Learned estimates of DFT results (not simulated directly).

Q: What does ML-r²SCAN give for CdCa₆Pd₃O₁₂ (P2/c, monoclinic)?
A: The bulk modulus B0 is 121 GPa.

Task: estimate the ML-r²SCAN result for Ba₂Au₂O₇ (P1, triclinic) (at 300 kelvin).
Answer: lattice thermal conductivity κ_pure of isotopically pure material 2.9 W m⁻¹ K⁻¹

Q: What does ML-r2SCAN+rVV10 give for K₄Ga₂SbP₃ (R3m, rhombohedral)?
A: The mh is 0.7 m0.

Task: estimate the ML-r2SCAN+rVV10 result for the (010) surface plane of Mg₁₆ZnSe₉S₈ (Fmm2, orthorhombic).
Answer: ionisation energy 6.3 eV

Task: estimate the ML-r²SCAN result for K2CaH4 (C2) (at 300 K).
Answer: lattice thermal conductivity κ_pure of isotopically pure material 3 W m⁻¹ K⁻¹

Q: What does ML-r2SCAN+rVV10 give for monolayer SnS on VTe2?
A: The ideal work of separation (unrelaxed) is 0.4 J/m².

Task: estimate the ML-r2SCAN+rVV10 with HSE06 band edges result for P63/mmc Zr2InN(0001) on P63/mmc MoTe2(0001) (remark: this method failed a lab check).
Answer: Schottky barrier to the conduction band 0.4 eV

Task: estimate the ML model of a learned potential result for Si₀.₉₂Mg₀.₀₈O₁.₄₄₄N₀.₃₁₇ glass.
Answer: density (d) 2.4 g/cm³

Task: estimate the ML-r²SCAN result for Th₂MnH₄Ru (P-6m2, hexagonal).
Answer: formation energy per atom -0.4 eV/atom

Q: What does ML-r²SCAN give for BaSrSi₂Ni₄Ir₄ (P4/nmm, tetragonal)?
A: The formation energy per atom is -0.5 eV/atom.

Task: estimate the ML-r2SCAN+rVV10 result for (Al₂O₃)₀.₆₅₃(SrO)₀.₃₄₇ glass (remark: a learned potential made the glass).
Answer: mass per unit volume 3.4 g/cm³

Task: estimate the ML-r²SCAN result for Mo₁₄Cd₃C₁₃ (P-3m1, trigonal).
Answer: predicted Eg 0.0 eV

Task: estimate the ML-r²SCAN result for the (411) surface plane of Y₅Fe₂Au (I4/mcm, tetragonal).
Answer: electron work function 3.0 eV

Q: What does ML-r²SCAN give for YTaO4 (I41/a)?
A: The shear modulus is 55 GPa.

Q: What does ML-HSE06 give for Ra4Bi2O (I4/mmm)?
A: The predicted Eg is 0.9 eV.

Q: What does ML-r2SCAN+rVV10 with HSE06 band edges give for the CuZn(110)–monolayer ZrNCl interface (remark: this method failed a lab check)?
A: The Schottky barrier to the conduction band is 0.3 eV.

Task: estimate the ML-r²SCAN result for ScTiCuAl₃ (R3m, rhombohedral).
Answer: shear modulus 84 GPa

Task: estimate the ML-r2SCAN+rVV10 result for C₂₃H₁₂OS₂ (P3₂21, trigonal).
Answer: mh 7 m0

Q: What does ML-r²SCAN give for SrPdScS₃ (P2₁/m, monoclinic) (remark: without LO-TO splitting)?
A: The highest phonon wavenumber at q = 0 (without LO–TO splitting) is 344 cm⁻¹.

Q: What does ML-r2SCAN+rVV10 give for PO (Fm-3m, cubic)?
A: The isotope-pure κph at T = 300 K, averaged over directions (BTE, r2SCAN) is 11 W m⁻¹ K⁻¹.

Q: What does ML-r2SCAN+rVV10 give for YNbPd2Se5 (R3m)?
A: The shear modulus is 15 GPa.

Q: What does ML-r²SCAN give for InTiAsO6 (P-1)?
A: The electronic part of the relative permittivity at the r²SCAN level is 4.7.

Q: What does ML-r²SCAN give for Hf7Mg29Zn2N30 (I-4)?
A: The predicted Eg is 2.1 eV.

Task: estimate the ML-r²SCAN result for amorphous Al38La31Hf22Zr9 oxide (remark: a learned potential made the glass).
Answer: static dielectric constant 18

Q: What does ML-r²SCAN give for the (101) surface plane of BeZnCo₄Ge₂N₈ (P2₁2₁2₁, orthorhombic)?
A: The E_surf is 1.6 J/m².

Q: What does ML-r2SCAN with HSE06 band edges give for Sb on Se's site in PtGeSe (Pca21) (in the growth that favours it most) (remark: further charges may be stable)?
A: The formation energy ΔEf with the Fermi level at the center of the bandgap is 0.8 eV.

Task: estimate the ML-HSE06 result for PtSiO₄ (I4₁md, tetragonal).
Answer: formation energy per atom -1.6 eV/atom

Q: What does ML-HSE06 + SOC give for CdTe/ZnTe on In0.625Al0.375As(001) (remark: this method failed a lab check)?
A: The CBM of ZnTe relative to CdTe is 0.8 eV.

Q: What does ML-r²SCAN give for Cu₂Au₂Zn (C2/m, monoclinic)?
A: The predicted Eg is 0.0 eV.

Task: estimate the ML model of the study of adsorption in HSE06+D4 (starting from r2SCAN's structures) result for the (110) surface plane of Hf₄CuGa₃ (Pmm2, orthorhombic).
Answer: E_ads of NH₃ (HSE06+D4) -1.4 eV

Task: estimate the ML-r2SCAN+rVV10 result for TlVSe₃ (P2₁/c, monoclinic) (temperature: 300).
Answer: isotope-pure κph at T = 300 K, averaged over directions (BTE, r2SCAN) 0.4 W m⁻¹ K⁻¹

Q: What does ML-r2SCAN+rVV10 give for Ca₄Sb₂S (I4/mmm, tetragonal)?
A: The formation energy per atom is -1.5 eV/atom.